Approximate values from a learned model for known or invented materials (not calculations):

TaMoSi2N5 (P-6m2) was studied in ML-GGA-PBEsol, where its intrinsic resistivity at 300 K equals 29.7 uOhm cm.
Within ML-PBEsol + spin-orbit coupling, MgBi (Fm-3m) is found to have an intrinsic resistivity at 300 K of 23.1 uOhm cm.
C14 HfCr2 was studied in ML-GGA-PBEsol, where its intrinsic resistivity at 300 K equals 52 uOhm cm.
tetragonal CNbIn2 (P4/mmm) was studied in ML-r²SCAN, where its intrinsic resistivity at 300 K equals 21.7 uOhm cm.
tetragonal Ta9B2N4 (P4/mbm) was studied in ML-PBEsol + spin-orbit coupling, where its intrinsic resistivity at 300 K equals 45.1 uOhm cm.
Within ML-r²SCAN, cubic Pa3S4 (I-43d) is found to have an intrinsic resistivity at 300 K of 177 uOhm cm.
Within ML-r²SCAN, tetragonal Ho15Ga10Cu12Ni18 (I4/mmm) is found to have an intrinsic resistivity at 300 K of 61 uOhm cm.
tetragonal Ce9CoSi27Ni7 (P4/mmm) was studied in ML-r²SCAN, where its intrinsic resistivity at 300 K equals 54 uOhm cm.
Within ML-r²SCAN, orthorhombic TaNi2P (Pnma) is found to have an intrinsic resistivity at 300 K of 63 uOhm cm.
Within ML-PBEsol + spin-orbit coupling, tetragonal AuGeS (P4/nmm) is found to have an intrinsic resistivity at 300 K of 47 uOhm cm.
Within ML-GGA-PBEsol, Co5Al (Cmmm) is found to have an intrinsic resistivity at 300 K of 9.3 uOhm cm.
La3Mg7Tl4 (Immm) was studied in ML-r²SCAN, where its intrinsic resistivity at 300 K equals 64 uOhm cm.
tetragonal MgInBi2 (P4/mmm) was studied in ML-r²SCAN, where its intrinsic resistivity at 300 K equals 27.5 uOhm cm.
Within ML-r²SCAN, Y7Mg22 (R3m) is found to have an intrinsic resistivity at 300 K of 58 uOhm cm.
trigonal SnGeC (P-3m1) was studied in ML-r²SCAN, where its intrinsic resistivity at 300 K equals 21.9 uOhm cm.
Within ML-r²SCAN, Ba9La6Zn10Rh35 (P4/nmm) is found to have an intrinsic resistivity at 300 K of 76 uOhm cm.
Hf4GeP7 (Pm) was studied in ML-r²SCAN, where its intrinsic resistivity at 300 K equals 38.7 uOhm cm.
Within ML-r²SCAN, rhombohedral MoSe (R-3m) is found to have an intrinsic resistivity at 300 K of 146 uOhm cm.
Within ML-r²SCAN, orthorhombic Y2OGa8 (Immm) is found to have an intrinsic resistivity at 300 K of 34.7 uOhm cm.
Within ML-r²SCAN, orthorhombic Ho6Sc6Ga4CoNi13 (Amm2) is found to have an intrinsic resistivity at 300 K of 71 uOhm cm.
Within ML-r²SCAN, tetragonal HoPdBi2 (P4/nmm) is found to have an intrinsic resistivity at 300 K of 47 uOhm cm.
PdAl (P63/mmc) was studied in ML-r²SCAN, where its intrinsic resistivity at 300 K equals 6.4 uOhm cm.
Within ML-r²SCAN, cubic HfN (hafnium nitride) (Fm-3m) is found to have an intrinsic resistivity at 300 K of 13.7 uOhm cm.
tetragonal La2RhPt3Ga4 (P-4m2) was studied in ML-r²SCAN, where its intrinsic resistivity at 300 K equals 48 uOhm cm.
Within ML-r²SCAN, orthorhombic ZrVZn (Pnma) is found to have an intrinsic resistivity at 300 K of 108 uOhm cm.
tetragonal Hf2Rh (I4/mcm) was studied in ML-PBEsol + spin-orbit coupling, where its intrinsic resistivity at 300 K equals 100 uOhm cm.
trigonal Fe6Si3SnIrPd9 (P-3m1) was studied in ML-PBEsol + spin-orbit coupling, where its intrinsic resistivity at 300 K equals 30.3 uOhm cm.
Zn12IrPt2C9 (I4/mcm) was studied in ML-r²SCAN, where its intrinsic resistivity at 300 K equals 49 uOhm cm.
Within ML-GGA-PBEsol, rhombohedral La2Ir15Ag2 (R-3m) is found to have an intrinsic resistivity at 300 K of 79 uOhm cm.
orthorhombic Sr2Rh2Ga (Immm) was studied in ML-GGA-PBEsol, where its intrinsic resistivity at 300 K equals 19.5 uOhm cm.
Within ML-r²SCAN, rhombohedral KNaVWO6 (R3m) is found to have an intrinsic resistivity at 300 K of 34.2 uOhm cm.
Within ML-r²SCAN, orthorhombic Ba6YIn4Sn2 (Immm) is found to have an intrinsic resistivity at 300 K of 132 uOhm cm.